- BaSiF6 (space group R-3m), Cr on Si's site: ML-HSE (remark: further charges may be stable) transition level above valence band (0/-1) 3.26 eV
- trigonal BaCu2GeSe4 (space group P3121), Pt-for-Ge substitution (PtGe): ML-r²SCAN+rVV10 with HSE06 band edges (remark: further charges may be stable) transition level above valence band (0/-1) 0.80 eV
- AgAlGe2O6 (space group C2/c), H on O's site: ML-r²SCAN with HSE06 band edges (remark: further charges may be stable) transition level above valence band (0/-1) 2.42 eV
- Sr2YSbO6 (space group P21/c), Mn on Sb's site: ML-r²SCAN with HSE06 band edges (remark: further charges may be stable) transition level above valence band (0/-1) 1.27 eV